Task: estimate the ML-r²SCAN result for AlSiSn8Au (space group Pmma).
Answer: plasma frequency 3.58 eV

Task: estimate the ML-r2SCAN+D3 result for amorphous Ge12Te20Ga25S43 (remark: a learned potential made the glass).
Answer: formation energy -0.41 eV/atom

Q: What does ML-r²SCAN give for the (108) surface plane of TiFe₈Ir₃RhW₂ (space group Amm2)?
A: The surface energy is 2.57 J/m².

Task: estimate the ML-r²SCAN result for ThSc₄GeN₃ (space group R3̄m).
Answer: bulk modulus 135 GPa

Task: estimate the ML-r2SCAN+rVV10 result for OsAs₂(001) (Pnnm) covered by YRh₂(111) (Fd3̄m) (remark: this method failed a lab check).
Answer: work of separation 3.46 J/m²

Task: estimate the ML-r²SCAN result for Y3Pt4Ga2 (space group C2/m).
Answer: shear modulus 31.2 GPa

Task: estimate the ML-r2SCAN+rVV10 with HSE06 band edges result for the Rh(111)/1L-PtSe₂ contact (remark: this method failed a lab check).
Answer: electron barrier 1.17 eV

Q: What does an ML model of a learned potential give for As₁₅Ge₆Se₆₅Si₁₄ glass?
A: The density is 3.63 g/cm³.

Task: estimate the ML-r²SCAN result for AgGa₃As₂Se₂ (space group C2).
Answer: bulk modulus 63 GPa

Q: What does ML-r²SCAN give for amorphous S65Y35 oxide (remark: a learned potential made the glass)?
A: The formation energy is -2.68 eV/atom.

Task: estimate the ML-r2SCAN with HSE06 band edges result for Ti₂Ga₃ on a GaAs(110) substrate (remark: this method failed a lab check).
Answer: electron barrier 0.50 eV

Task: estimate the ML-r²SCAN result for the (11-20) surface of LuZn2In3 (space group P6/mmm).
Answer: adsorption energy of COOH by r2SCAN -1.55 eV